ordered PbZr₀.₇₅Ti₀.₂₅O₃ (space group Cm, monoclinic) by ML-hybrid DFT (HSE06) → ε_s 67